This document contains no calculations or measurements, only machine-learned estimates of what each named method would give. Some random noise has been added.

With exchange and correlation described by ML-HSE, the association energy for neutral pair from neutral constituents (energy cost of separating the pair) for a substitutional Sr impurity at the Ti site complexed with a Pt interstitial defect (Sr_Ti–Ptᵢ) in rutile TiO₂ is about 4.53 eV.
Based on ML-HSE, the pairing energy (neutral pair from neutral constituents, positive if bound) for Fe_i-Mo_i in C-type O3Y2 is estimated at 0.6 eV.
The E_bind (positive = bound) for neutral pair from neutral constituents that ML-HSE assigns to W in an interstitial position next to Pd in an interstitial position (Wᵢ–Pdᵢ) in ferroelectric orthorhombic HfO₂ is 1.2 eV.
We report the ML-HSE binding energy (positive if they attract) (between neutral defects) for N<sub>i</sub>-Au<sub>i</sub> in corundum (aluminum(III) oxide) as 1.85 eV.
For the binding energy (positive if they attract) (between neutral defects) of niobium in an interstitial position adjacent to substitutional iron on the boron site in h-BN (No. 194), ML-HSE yields 2.8 eV.
ML-HSE puts the E_b (energy cost of separating the pair) for neutral defects for a pair made of a Li atom occupying an Y lattice site and Sc in an interstitial position in cubic Y₂O₃ (#206) at 9.14 eV.
Going by ML-HSE, the binding energy E_b for neutral pair from neutral constituents (energy released on pairing) for the Ti interstitial next to the vanadium interstitial in tetragonal GeO2 should be 0.67 eV.
ML-HSE | the vacancy–S complex (V(Ga)–S(i)) in CuAu-type In0.5Ga0.5As (ordered mixed crystal) | pair binding energy (> 0 is attractive) for neutral pair from neutral constituents | about 1.9 eV
This section concerns As on Se's site next to Ta on W's site in 2H-WSe2 (P63/mmc), whose binding energy (positive if they attract) (between neutral defects) in ML-HSE is 0.1 eV.
Estimated binding energy E_b (> 0 is attractive) for neutral pair from neutral constituents for interstitial Ag next to interstitial O in bixbyite In2O3 (Ia-3) (ML-HSE): 1.0 eV.
The ML-HSE functional places the binding energy (positive if they attract) (between neutral defects) for Ca on Mg's site next to interstitial Ni in MgO (Fm-3m) at 1.11 eV.
Note on Li on Zn's site next to N on Se's site in zinc-blende ZnSe (F-43m): pairing energy for neutral pair from neutral constituents (isolated defects minus complex) with ML-HSE is about 0.6 eV.
ML-HSE puts the binding energy (positive if they attract) (between neutral defects) for a molybdenum-for-silicon substitution adjacent to a cobalt-for-nitrogen substitution in Si2N2O (Cmc21) at 1.59 eV.
